formula & symmetry & method & CBM effective mass [m0] \\
\hline
AlAtBr6 & P2_1, monoclinic & ML-r2SCAN+rVV10 & 4.6 \\
Ra3In2O5F2 & I4/mmm & ML-r2SCAN & 0.30 \\
Tl3Ba2UTe6 & C2/m, monoclinic & ML-r2SCAN+rVV10 & 5.2 \\
K2LaCe5O11N & P21/m & ML-r2SCAN, without spin-orbit coupling, over all directions & 42 \\
Ba3(NbO4)2 & R-3m & ML-r2SCAN & 0.62 \\
TlReO2F4 & P-421m & ML-r2SCAN+rVV10 & 12.3 \\
Ca3MgSn6Se10 & P-1, triclinic & ML-r2SCAN+rVV10 & 0.266 \\
Na3Bi2PuSe6 & P-1 & ML-r2SCAN & 14.3 \\
Sr2LuPaO6 & P2_1/c, monoclinic & ML-r2SCAN & 33 \\
ScHf(CN2)2N & P-1 & ML-r2SCAN+rVV10 & 1.21 \\
C14H10N4S6 & P-4, tetragonal & ML-r2SCAN+rVV10 & 6.4 \\
Cs3NaGe2Cl8 & P2/m, monoclinic & ML-r2SCAN+rVV10 & 0.79 \\
As2IrBr & R-3m, rhombohedral & ML-r2SCAN+rVV10 & 0.28 \\
FeSc2IO8 & Cmmm, orthorhombic & ML-r2SCAN & 2.22 \\
GdCrO4I & C2/m & ML-r2SCAN & 3.0 \\
Ge18H18P2 & P-1, triclinic & ML-r2SCAN+rVV10 & 0.51 \\